Estimated by a model fitted to DFT

diamond, O substituting for C paired with a Sb atom occupying a C site | estimated HSE06 | binding energy with pair and constituents neutral: 5.8 eV
monoclinic ZrO2, substitutional Ga on the Zr sublattice next to a Fe interstitial | estimated HSE06 | pair binding energy at total charge -1: 0.53 eV
wurtzite ZnO (P63mc), nearest-neighbour configuration of the N_O substitutional defect and Mo substituting for Zn | ML-predicted HSE06 | fixed-charge binding energy (q = +2): 1.69 eV
zinc-blende GaAs (F-43m), Cu on the Ga site next to a K_i interstitial | ML-predicted HSE06 | pair binding energy (Cu_Ga(-2) + K_i(+1) → Cu_Ga–K_i(-1)): 0.85 eV
4H-SiC, complex of Be replacing a C atom and interstitial Ni | ML-estimated HSE06 | neutral binding energy: 2.63 eV
bulk hexagonal BN, Ga_N-C_i pair | estimated HSE06 | binding energy (positive if they attract) (Ga_N(-1) + C_i(-1) → Ga_N–C_i(-2)): 1.89 eV
α-quartz SiO2, C_O-Fe_Si pair | ML-HSE06 | binding energy of the complex formed via C_O(-1) + Fe_Si(-1) → C_O–Fe_Si(-2): -0.62 eV
zinc-blende ZnSe, carbon substituting for zinc next to lithium on the zinc site | surrogate HSE06 | pair binding energy at total charge -1: 0.3 eV
bulk 2H-MoS2, O on the S site paired with a Sn atom occupying a Mo site | estimated HSE06 | energy released by the reaction O_S(0) + Sn_Mo(-2) → O_S–Sn_Mo(-2): 0.29 eV
cubic Y2O3 (Ia-3), Te on the O sublattice as a nearest neighbour of N on the O sublattice | estimated HSE06 | reaction energy gain for N_O(+2) + Te_O(0) → N_O–Te_O(+2): 1.61 eV
HfZrO4 (Pc), Zr monovacancy immediately neighbouring one O atom in an interstitial position, an ordered alloy | ML-predicted HSE06 | binding energy (positive if they attract) (Fermi level at the host's own trapped hole's level): 2.4 eV
rutile GeO2, K-on-Ge substitution and an extra F atom between lattice sites side by side | estimated HSE06 | binding energy at E_F = mid-gap: 0.89 eV
zinc-blende SiGe (F-43m), boron substituting for silicon next to a N_i interstitial, an ordered alloy | ML-HSE06 | binding energy of the complex formed via B_Si(-1) + N_i(0) → B_Si–N_i(-1): 0.44 eV
bixbyite In2O3 (Ia-3), Ag-on-In substitution immediately neighbouring one Mo atom in place of a host In atom | surrogate HSE06 | energy gain upon Ag_In(0) + Mo_In(+3) → Ag_In–Mo_In(+3): 0.47 eV
zircon, ZrSiO4, nearest-neighbor pair of a Li interstitial and Nb substituting for Zr | estimated HSE06 | complex binding energy, Nb_Zr(+1) + Li_i(+1) → Nb_Zr–Li_i(+2): -0.25 eV
diamond-cubic Ge, nearest-neighbour configuration of the H interstitial and one Mn atom in an interstitial position | ML-HSE06 | binding energy in the neutral charge state: 1.99 eV
rock-salt MgO, substitutional P on the O site and Se at a site normally held by O side by side | estimated HSE06 | neutral binding energy: 0.55 eV
rutile SnO2, Al_Sn-C_O complex | surrogate HSE06 | binding energy of the neutral pair: 3.44 eV
tetragonal SrTiO3 (I4/mcm), complex of a B_Ti substitution and C in place of one O atom | surrogate HSE06 | defect-pair binding energy for B_Ti(-1) + C_O(+2) → B_Ti–C_O(+1): 1.75 eV
wurtzite GaN (P63mc), complex of Cu on the Ga sublattice and In occupying one Ga site at nearest-neighbour separation | estimated HSE06 | energy lowering upon pairing, Cu_Ga(-1) + In_Ga(0) → Cu_Ga–In_Ga(-1): 0.03 eV
HfO2 (Pca21), B substituting for Hf immediately neighbouring one F atom in an interstitial position | surrogate HSE06 | reaction energy gain for B_Hf(-3) + F_i(-1) → B_Hf–F_i(-4): 0.28 eV
β-Ga2O3, N on O's site next to Y on Ga's site | surrogate HSE06 | pair binding energy for a Fermi level at mid-gap: -0.44 eV
theta-Al2O3 (C2/m), complex of tellurium substituting for oxygen and a cobalt interstitial | ML-estimated HSE06 | fixed-charge binding energy (q = +2): 0.49 eV
diamond cubic Si, nearest-neighbour pair of the Si_i defect and an interstitial N atom | ML-estimated HSE06 | complex binding energy with E_F at mid-gap: 3.37 eV